Rough figures, taken from calculations and perturbed at random

W on Hf's site next to a vacancy of O in HfZrO4 (space group Pc) (an ordered alloy) was studied in approximate DFT-HSE06, where its (+4/+3) charge transition level above the VBM equals 3.17 eV. The complex formed by an O interstitial and a Si vacancy in beta-Si3N4 (space group No. 176) was studied in approximate DFT-HSE06 (remark: v_Si–O_i(+2) can rearrange into a lower defect; v_Si–O_i(0) can rearrange into a lower defect; v_Si–O_i can rearrange into a lower defect), where its (+2/0) charge transition level above the VBM equals 1.05 eV.